Estimates from a network trained on simulations for known or invented materials (not simulated directly).

ML-r2SCAN+rVV10 with HSE06 band edges gives the single-layer ZrNCl/Sb(01-12) interface (remark: this method failed a lab check) a φBn of 0.19 eV. ML-r2SCAN+rVV10 predicts that 85.2La2O3·14.8PbO glass (remark: a learned potential made the glass) has a Young's modulus (Y) of 71 GPa. ML-r2SCAN+rVV10 gives the neutral magnesium vacancy in monoclinic MgTlSbS3 (space group P21/m) (at the Mg-rich extreme) a formation enthalpy of 4.41 eV. ML-r2SCAN+rVV10 with HSE06 band edges gives Fm-3m BaS(100) on P42/mnm MnF2(100) a valence-band offset (BaS minus MnF2) of 1.12 eV. ML-r2SCAN+rVV10 gives the single-layer WSi2N4/AuIn2(111) interface an unrelaxed work of adhesion of 0.30 J m⁻². ML-HSE06 predicts that monoclinic In2MnK2O6 (space group C2/m) has a predicted energy gap of 3.83 eV. ML-r2SCANh gives CaSrO2 (space group P4/mmm) (remark: without LO-TO splitting) an ω_max(Γ) of 357 cm-1. ML-r²SCAN predicts that the (100) surface of CsPtGe2 (space group Cmcm) has a specific surface energy of 0.35 J m⁻².